Neither calculated nor measured, every value below is a machine-learned model's estimate of what the named method would find. Some random noise has been added.

The predicted interstitial detachment energy (cost of moving the added interstitial far from the cluster, all species neutral) for an interstitial N atom bound to the vacancy-dopant cluster As2V in silicon, using ML-predicted HSE06, is 3.0 eV.
[ML-predicted HSE06] The trapping energy (energy released when the neutral cluster binds one more neutral interstitial) for a vacancy decorated with three In on adjacent substitutional sites in Si after capturing one vanadium atom in an interstitial position is 1.8 eV.
If ML-predicted HSE06 is used for the vacancy-centred SSn2V cluster in silicon (remark: all defects neutral), the resulting overall binding energy is 4.5 eV.
Method: ML-predicted HSE06; property: total binding energy (energy released on assembling the neutral cluster from isolated neutral defects); structure: a vacancy with three Mg and one N on neighbouring lattice sites in silicon; value: 6.1 eV.
The table lists the ML-predicted HSE06 incremental interstitial binding energy for the defect in Ge made by adding the Li interstitial to the vacancy-centred S2V cluster (remark: all defects neutral) as 2.40 eV.
ML-predicted HSE06 neutral-pair binding energy (positive when the pair is more stable than its separate neutral parts) for the nearest-neighbour pair of Sc at an interstitial site and an interstitial Cr atom in SiGe, ordered as zinc blende (the real alloy is random): 1.1 eV.
In this work, the pair binding energy (energy of the isolated neutral defects minus that of the neutral pair) for a pair of adjacent defects in SiGe, ordered as zinc blende (the real alloy is random) comprising an interstitial Zr atom and the In-on-Si substitution at the ML-predicted HSE06 level is 1.7 eV.
The pair binding strength (energy by which the neutral pair lies below its separate neutral constituents) obtained with ML-predicted HSE06 for the Ga_Ge substitutional defect as a nearest neighbour of an extra Hf atom between lattice sites in Ge is 1.3 eV.
The entry for the nearest-neighbour pair of the Cd_Ge substitutional defect and the Cl_i defect in Ge (Fd-3m) (remark: all defects neutral) records the ML-predicted HSE06 defect-pair binding energy as 1.2 eV.
Using ML-predicted HSE06, we find that the defect-pair binding energy for the nearest-neighbour configuration of the Ti_i defect and the P-on-Ge substitution in germanium (remark: all defects neutral) is 1.1 eV.
Based on ML-predicted HSE06, the neutral binding energy (referenced to the two isolated neutral defects, positive if pairing is favoured) for vanadium substituting for Ge and a single Ti interstitial side by side in Ge (Fd-3m) is estimated at 2.09 eV.
Modelling a single W interstitial added to a complex of one vacancy and two P on adjoining lattice sites in silicon with ML-predicted HSE06, one finds that the incremental binding energy (separate cluster and interstitial minus the combined complex, all neutral) is 2.79 eV.
Q: What is the ML-predicted HSE06 binding energy of the added interstitial for silicon containing one F atom in an interstitial position attached to the Mg4V complex (remark: all defects neutral)? A: 4.7 eV.
The ML-predicted HSE06 prediction for the neutral-interstitial binding energy of the Mn_i defect bound to a complex of one vacancy and one N on adjoining lattice sites in Si is 3.10 eV.
The entry for the defect in Ge (Fd-3m) made by adding vanadium at an interstitial site to a cluster of two As substituted next to a vacancy (remark: all defects neutral) records the ML-predicted HSE06 incremental interstitial binding energy as 3.3 eV.
